Machine-learning estimates, not calculations

We ran ML-estimated r²SCAN+rVV10 on Pm-3m TbHg(100) on I-42m Cu2WS4(001) (remark: this method failed a lab check: work of separation) and found that its work of separation is 2.4 J/m². When P4/mmm TaRu(101) on Pnma NiGe(001) is calculated with ML-estimated r²SCAN+rVV10, the work of separation is 3.35 J/m². When a film of Au (001) on MnP-structured PdSi (011) is calculated with ML-estimated r²SCAN+rVV10 (remark: this method has passed no lab check, and failed one on pairs that react), the work of separation is 2.53 J/m². When I4/mmm ZrH2(101) on P21/m TaS3(10-1) is calculated with ML-estimated r²SCAN+rVV10, the work of separation is 1.07 J/m². We ran ML-estimated r²SCAN+rVV10 on cubic YZn (100) on a rhombohedral PdCoO$_2$ (01-15) substrate and found that its work of separation is 4.61 J/m². When Cmcm TiSi2(001) on Cmcm LaRh(001) is calculated with ML-estimated r²SCAN+rVV10, the work of separation is 2.64 J/m². When orthorhombic Cr$_3$C$_2$ (001) on a hexagonal Ru (0001) substrate is calculated with ML-estimated r²SCAN+rVV10, the work of separation is 5.28 J/m². When hexagonal SrAg$_5$ (11-21) on a cubic BeSe (100) substrate is calculated with ML-estimated r²SCAN+rVV10 (remark: this method failed a lab check: work of separation), the work of separation is 1.18 J/m². When P-31m PbSb2O6(10-11) on P-3m1 Er2O2Se(0001) is calculated with ML-estimated r²SCAN+rVV10, the work of separation is 1.35 J/m². When I4/mmm NbGa3(112) on Pm-3m YbIn(110) is calculated with ML-estimated r²SCAN+rVV10, the work of separation is 2.16 J/m². We ran ML-estimated r²SCAN+rVV10 on rhombohedral MoB$_2$ (10-11) on an orthorhombic RuB$_2$ (001) substrate and found that its work of separation is 4.31 J/m². When rock-salt InTe (111) on a hexagonal Pt$_2$Si$_3$ (0001) substrate is calculated with ML-estimated r²SCAN+rVV10, the work of separation is 1.46 J/m². When monoclinic Ni$_3$Sn$_4$ (001) on a cubic Ar (111) substrate is calculated with ML-estimated r²SCAN+rVV10 (remark: this method failed a lab check: work of separation), the work of separation is 0.16 J/m². When Fd-3m LaNi2(110) on Fm-3m Rb2PtCl6(100) is calculated with ML-estimated r²SCAN+rVV10 (remark: this method failed a lab check: work of separation), the work of separation is 1.46 J/m². We ran ML-estimated r²SCAN+rVV10 on D0a TaNi$_3$ (100) on a hexagonal Zr (0001) substrate and found that its work of separation is 4.42 J/m². When P6/mmm YCu5(0001) on C2/m Pt3Si(11-1) is calculated with ML-estimated r²SCAN+rVV10, the work of separation is 3.87 J/m². When cubic MgPd (110) on an orthorhombic GeS (100) substrate is calculated with ML-estimated r²SCAN+rVV10 (remark: this method failed a lab check: work of separation), the work of separation is 1.26 J/m². We ran ML-estimated r²SCAN+rVV10 on Pbcn MgNb2O6(100) on Cmc21 Ge2ON2(100) and found that its work of separation is 1.62 J/m². We ran ML-estimated r²SCAN+rVV10 on α-Ti$_3$SiC$_2$ (0001) on a cuprite Cu$_2$O (111) substrate (remark: this method failed a lab check: work of separation) and found that its work of separation is 5.18 J/m². When a film of Bi (0001) on Ti-terminated 312 MAX-structured Ti$_3$SiC$_2$ (0001) is calculated with ML-estimated r²SCAN+rVV10 (remark: this method has passed no lab check, and failed one on pairs that react), the work of separation is 2.23 J/m². We ran ML-estimated r²SCAN+rVV10 on Pnma BaCeO3(001) on Cmcm TlI(001) and found that its work of separation is 0.77 J/m². We ran ML-estimated r²SCAN+rVV10 on tetragonal Mo$_5$Ge$_3$ (100) on a rhombohedral MgCN$_2$ (01-12) substrate (remark: this method failed a lab check: work of separation) and found that its work of separation is 0.85 J/m². When Pm-3m VTc(111) on P-3m1 MgO2H2(0001) is calculated with ML-estimated r²SCAN+rVV10 (remark: this method failed a lab check: work of separation), the work of separation is 0.9 J/m². When a film of Pt (111) on Al-terminated γ-LiAlO2-structured LiAlO$_2$ (101) is calculated with ML-estimated r²SCAN+rVV10 (remark: this method failed a lab check: a work of adhesion's change between two substrates), the work of separation is 1.45 J/m².